Predictions of a model fitted to DFT for possibly hypothetical materials.

Formula & Symmetry & System & Theory & Remark & Result \\
\hline
ErS(SH) & Immm, #71 & (011)-oriented surface, from the bulk band edges & ML-HSE06 hybrid DFT & 4f levels left out & ionization energy 6.46 eV \\
Ca$_{2}$I$_{3}$Br & P-3m1, #164 & - & ML-HSE06 hybrid DFT & - & estimated bandgap 4.64 eV \\
Ag$_{4}$SiSe$_{4}$(001) surface & Cm, #8 & - & ML-r²SCAN+rVV10 & - & ionization energy 5.29 eV \\
fcc Au(111)/α-Mg$_{3}$Sb$_{2}$(0001) interface, coincidence cell 2 & - & - & ML-r²SCAN+rVV10 with HSE06 band edges & this method failed a lab check & E$_{c}$ − E$_{F}$ at the interface 0.34 eV \\
SnS$_{2}$I$_{2}$(001) surface & C2/m, #12 & - & ML-r²SCAN+rVV10 & - & γ$_{surf}$ 0.13 J/m^2 \\
intermetallic Ni$_{3}$Cu$_{2}$(010) surface & P-1, #2 & - & ML-r2SCAN meta-GGA & - & r²SCAN adsorption energy of O 0.06 eV \\
intermetallic TaY$_{3}$Ru$_{4}$(001) surface & P4/mmm, #123 & - & ML-r2SCAN meta-GGA & - & work function φ 2.62 eV \\
zinc metagermanate & Cmme, #67 & Cr incorporated on the Zn sublattice ($\mathrm{Cr_{Zn}}$) & ML-r²SCAN with HSE06 band edges & further charges may be stable & acceptor ionization energy (0/−1) 4.07 eV \\